Estimated by a model fitted to DFT

Rh(100) with a TaMoN(001) overlayer; ML-r2SCAN+rVV10; separation work 3.1 J/m²